CrRuF6 [R-3]; ML-r2SCAN+U; estimated bandgap energy: 0.88 eV
ZnSeF6 [R-3], Se-on-F antisite; ML-r2SCAN with HSE06 band edges (remark: further charges may be stable); charge-state transition level (0/−) referenced to the VBM: 2.79 eV
Au6Ge5Al [P3m1]; ML-r²SCAN; Drude plasma frequency: 5.71 eV
NiHf4Nb6Sn4C8 [P2/m]; ML-r²SCAN; incompressibility: 165 GPa
non-crystalline gallium tin strontium oxide (Sn/(Ga+Sn+Sr) = 0.33, Sr/(Ga+Sn+Sr) = 0.2); ML-r2SCAN+rVV10 (remark: a learned potential made the glass); energy of formation ΔEf: -2.11 eV atom⁻¹
non-crystalline Ga–Si–Sb–Te (8 at.% Ga, 6 at.% Si, 58 at.% Sb and 28 at.% Te); an ML model of a learned potential; density (d): 5.78 g/cm3
amorphous Al55Mg41Ta4 oxynitride with 33% N; ML-r²SCAN (remark: a learned potential made the glass); estimated bandgap with tail states: 2.75 eV
SrFe2O4 [P63], T = 300 K; ML-r²SCAN; lattice thermal conductivity without isotope scattering: 1.33 W/mK
Ba3La2Al3Si2AsO13 [C2]; ML-r²SCAN; effective mass of electrons: 1.29 m0
MoPdP2 [P63/mmc]; ML-r²SCAN; enthalpy of formation: -0.54 eV atom⁻¹
Ba4Al4Se11S [Fm-3m]; ML-r²SCAN; estimated bandgap energy: 1.18 eV
amorphous Ge39As26Te35; ML-r2SCAN with HSE06's shift (remark: a learned potential made the glass; this method failed a lab check); estimated Tauc optical gap: 0.43 eV